Rough figures, taken from calculations and perturbed at random.

Going by approximate r2SCAN, the transition level above valence band (+3/+1) for an Y-for-Hf substitution adjacent to a C-for-O substitution (Y_Hf–C_O) in ZrHfO₄ (Pc, an ordered alloy) (remark: the host may rearrange around C_O–Y_Hf(+3)) should be 2.2 eV.
The approximate HSE06 value of the transition level above valence band (+4/+2) for a S-for-O substitution adjacent to a S-for-O substitution (S_O–S_O) in baddeleyite-type HfO₂ (remark: a level of S_O–S_O may be missing) is about 1.82 eV.
If approximate HSE06 is used for N on Te's site next to P on Te's site in ZnTe (F-43m) (remark: the host may rearrange around N_Te–P_Te(+2)), the resulting transition level above valence band (+2/-2) is about 0.28 eV.
In this work, the transition level above valence band (+2/+1) for F on O's site next to interstitial O in α-Al2O3 (R-3c) (remark: the host may rearrange around F_O–O_i(+2); the host may rearrange around F_O–O_i(+1)) at the approximate HSE06 level is 0.9 eV.
Within approximate r2SCAN, the transition level above valence band (-2/-4) for C on O's site next to C on O's site in HfZrO4 (Pc, an ordered alloy) (remark: a level of C_O–C_O may be missing) comes to about 4.07 eV.
For a system consisting of a N-for-O substitution adjacent to a F-for-O substitution (N_O–F_O) in C-type Y₂O₃, the approximate HSE06 transition level above valence band (+3/+1) is 1.35 eV.
[approximate HSE06] The transition level above valence band (-1/-2) for a C vacancy defect adjacent to a Sc-for-Si substitution (Vac_C–Sc_Si) in 4H-SiC is about 3.1 eV.
Our approximate r2SCAN estimate of the transition level above valence band (0/-1) for a Li-for-Al substitution (Li_Al) in wurtzite AlN (P6₃mc) is about 0.29 eV.
The predicted transition level above valence band (-1/-3) for a Be vacancy defect adjacent to a B-for-Be substitution (Vac_Be–B_Be) in bromellite (BeO), using approximate HSE06, is 7.95 eV.
Property: transition level above valence band (+1/0); system: an interstitial H atom adjacent to a Zn-for-In substitution (Hᵢ–Zn_In) in bixbyite In₂O₃ (Ia-3); approximate HSE06 value: about 0.2 eV.
This section concerns a Ga interstitial adjacent to a S-for-O substitution (Gaᵢ–S_O) in beta-Ga₂O₃ (C2/m) (remark: S_O–Ga_i(+3) may not be converged), whose transition level above valence band (+3/+1) in approximate HSE06 is 3.32 eV.
For reference, the approximate HSE06 transition level above valence band (+1/0) for a N vacancy defect adjacent to a Hf-for-Al substitution (Vac_N–Hf_Al) in w-AlN is 3.1 eV.
